NiCo5O12 (P-1) | ML-r2SCAN+U+rVV10 | hole mass 3.19 m_e
Sc5Ge2Bi (I4/mcm) | ML-r2SCAN meta-GGA | energy of formation -0.79 eV per atom
Mg2HgTe3 (Cc), Hg vacancy (VHg) | ML-r2SCAN with HSE06 band edges (remark: further charges may be stable) | transition level above valence band (0/-1) 0.65 eV
Pnma GeSe(100) on Pbcm CaNb2O4(010) | ML-r2SCAN+rVV10 with HSE06 band edges | valence offset (film less substrate) -1.13 eV
Be2SnO4(100) surface (P4_122), from the bulk band edges | ML-r2SCAN meta-GGA | ionization potential 7.09 eV
a-Si11Te73S16 (at.%) | an ML model of a learned potential | density 4.88 g/cm³
monolayer antimonene on TaC(100) | ML-r2SCAN+rVV10 with HSE06 band edges (remark: this method failed a lab check) | electron barrier 0.45 eV
CaRh2Mn4O12 (P1) | ML-r2SCAN+U+rVV10 | mean electron mass 3.0 electron masses
β-Al0.5In0.5GaO3/β-AlGaO3 interface on β-Al0.75In0.5Ga0.75O3(001) | an ML model of a dielectric-dependent hybrid + spin-orbit coupling (remark: this method failed a lab check) | electron barrier from the first layer into the second 0.78 eV
Gd2TeSe2(110) surface (Pbcn) | ML-r2SCAN meta-GGA | ionization potential 5.60 eV
crystalline TaAlN2/hafnium oxide, interfacial oxygen 7 nm⁻² | ML-r2SCAN meta-GGA (remark: a learned potential made the glass) | unrelaxed work of separation 4.87 J/m²
Zr3GaC (Cmcm) | ML-r2SCAN meta-GGA | shear modulus 93 GPa
KGa5Te8(001) surface (P2) | ML-r2SCAN meta-GGA | ionization potential 3.17 eV
AgCuInGaTe4 (I-4), Gd on Ag's site, in the growth that favours it most | ML-r2SCAN+rVV10 with HSE06 band edges (remark: further charges may be stable) | formation energy with Fermi level in mid gap 2.36 eV
GaAs0.5625Sb0.4375/In0.75Ga0.25As0.3125P0.6875 interface on InAs0.625P0.375(001) | ML-HSE06 + spin-orbit coupling (remark: this method failed a lab check) | hole barrier from the first layer into the second 0.53 eV
CdBi2 (P4_32_12), Cd vacancy migration, ion charge: 2, path: the easiest | ML-r2SCAN on a learned potential's paths | migration barrier 0.65 eV